At the ML-r2SCAN level, Au$_{6}$Bi$_{3}$K$_{2}$ (space group #2) shows a phonon-limited resistivity at 300 K of 83 μΩ cm. According to ML-r2SCAN, InGa3Sn (space group P-1) has a phonon-limited resistivity at 300 K of 21 μΩ cm. At the ML-PBEsol + SOC level, Ag$_{4}$Hf$_{3}$Si$_{4}$V (space group #129) shows a phonon-limited resistivity at 300 K of 31 μΩ cm. At the ML-r2SCAN level, CoHf$_{2}$NbS$_{6}$ (space group #148) shows a phonon-limited resistivity at 300 K of 119 μΩ cm. At the ML-PBEsol level, C$_{2}$Mo$_{2}$Ta (space group #14) shows a phonon-limited resistivity at 300 K of 41 μΩ cm. At the ML-r2SCAN level, CrO (space group #194) shows a phonon-limited resistivity at 300 K of 32 μΩ cm. At the ML-r2SCAN level, Co3Se3Si4 (space group Im-3m) shows a phonon-limited resistivity at 300 K of 52 μΩ cm. At the ML-r2SCAN level, LaOs$_{2}$V (space group #225) shows a phonon-limited resistivity at 300 K of 49 μΩ cm. According to ML-r2SCAN, Ga$_{10}$La$_{2}$Pt (space group #139) has a phonon-limited resistivity at 300 K of 32 μΩ cm. At the ML-r2SCAN level, OTi$_{3}$ (space group #155) shows a phonon-limited resistivity at 300 K of 94 μΩ cm. At the ML-r2SCAN level, MgN$_{3}$Nb$_{2}$ (space group #162) shows a phonon-limited resistivity at 300 K of 86 μΩ cm. At the ML-PBEsol + SOC level, GeOsZn (space group #174) shows a phonon-limited resistivity at 300 K of 69 μΩ cm. At the ML-r2SCAN level, HfZnGa5 (space group P4/mmm) shows a phonon-limited resistivity at 300 K of 22 μΩ cm. At the ML-PBEsol level, N$_{6}$Ta$_{5}$V (space group #187) shows a phonon-limited resistivity at 300 K of 26 μΩ cm. According to ML-PBEsol, SnMo6Ir4Rh3 (space group Pmm2) has a phonon-limited resistivity at 300 K of 23 μΩ cm. At the ML-r2SCAN level, Mg3RhIn (space group Cmcm) shows a phonon-limited resistivity at 300 K of 18 μΩ cm. At the ML-r2SCAN level, Dy$_{5}$Se$_{7}$ (space group #12) shows a phonon-limited resistivity at 300 K of 91 μΩ cm. At the ML-r2SCAN level, BaV3Se3 (space group P63/m) shows a phonon-limited resistivity at 300 K of 127 μΩ cm. At the ML-r2SCAN level, In$_{8}$Te (space group #189) shows a phonon-limited resistivity at 300 K of 36 μΩ cm. According to ML-r2SCAN, Mo$_{6}$NbV$_{5}$ (space group #71) has a phonon-limited resistivity at 300 K of 8 μΩ cm. According to ML-r2SCAN, Al$_{3}$Cr$_{2}$O$_{4}$ (space group #12) has a phonon-limited resistivity at 300 K of 38 μΩ cm. According to ML-r2SCAN, CuN$_{7}$Sc$_{2}$Ti$_{5}$ (space group #5) has a phonon-limited resistivity at 300 K of 58 μΩ cm. At the ML-r2SCAN level, CrGa$_{5}$Hf (space group #123) shows a phonon-limited resistivity at 300 K of 29 μΩ cm. At the ML-r2SCAN level, PdSn$_{3}$Y (space group #160) shows a phonon-limited resistivity at 300 K of 32 μΩ cm.